non-crystalline HfO2-MgO-Ta2O5 (molar ratio 63.6:33.8:2.6) was studied in ML-r2SCAN+rVV10 (remark: a learned potential made the glass), where its formation energy equals -3.5 eV/atom.